# Values estimated by a neural network for possibly hypothetical materials (not first-principles results)

Formula	Space group	System	Theory	Remark	Result
a-Lu26.4Al14.8O52.9N5.9	-	-	ML-r2SCAN+rVV10	a learned potential made the glass	formation energy -3.34 eV/atom
Au2GaS3	Imm2	-	ML-r²SCAN	-	incompressibility 73 GPa
HgGa2SnP4 (100)	I-4	-	ML-r²SCAN	-	surface energy 0.76 J/m²
ScPt2Sn	P63/mmc	-	ML-r²SCAN	-	elastic shear modulus 57 GPa
CdHgSb4O12	P-31m	-	ML-r2SCAN, without spin-orbit coupling, over all directions	-	effective mass of electrons 0.230 mₑ
AuIrS2 (100)	C2/c	from the bulk band edges	ML-HSE06	-	ionization energy 5.85 eV
Cu4TeH4Au4C4Se	Pca21	(010) surface	an ML model of the study of adsorption in HSE06 (starting from r2SCAN's structures)	-	ΔE_H* (HSE06) 0.51 eV
SrBS2	C2/m	-	ML-r2SCAN and HSE06	-	electronic part of the relative permittivity (ε_el) 4.38